Machine-learning estimates for real and hypothetical materials

[ML-HSE06+SOC] In0.5Ga0.5As/In0.375Al0.3125Ga0.3125Sb on In0.9375Ga0.0625As(110) (remark: this method failed a lab check): VBO (In0.5Ga0.5As relative to In0.375Al0.3125Ga0.3125Sb) = -0.6 eV
[ML-DFT-r2SCAN] LaOs2B2 (space group Fddd), (001) surface: γ_surf = 2.2 J/m^2
[ML-r²SCAN+U and HSE06] PoB2O4 (space group No. 2): ε_s = 11
[ML-DFT-r2SCAN] Sr2Ca3O5 (331) surface (space group No. 225): valence band maximum below the vacuum level = 3.7 eV
[ML-r²SCAN+rVV10] Sr2CaAg2 (space group No. 127): B_0 = 29 GPa
[ML-r²SCAN+rVV10] Y6AlTeC (space group No. 14): predicted E_g = 0.0 eV
[ML-DFT-r2SCAN] K3NdGe2O7 (space group Cmcm): CBM effective mass = 0.5 m_e
[ML-r²SCAN with HSE06 band edges] V2OF5 (space group R-3m), Cl on O's site (remark: further charges may be stable): ε(+/0) − E_v = 1.6 eV
[ML-r²SCAN+rVV10 with HSE06 band edges] InAlAs2 (space group No. 115), substitutional zirconium impurity at the indium site (ZrIn), defect formation energy minimized over growth conditions (remark: further charges may be stable): formation energy (E_F = E_g/2) = 1.9 eV
[ML-DFT-r2SCAN] Co5GaCu4 (space group P-6m2) (remark: without LO-TO splitting): highest optical phonon frequency at Γ = 294 1/cm
[ML-r²SCAN+rVV10] amorphous C63H37 at 2.417 g/cm³ (remark: a learned potential made the glass): E-modulus = 357 GPa
[ML-r²SCAN+rVV10] LiRaCl3 (space group No. 62): ΔH_f = -2.6 eV/atom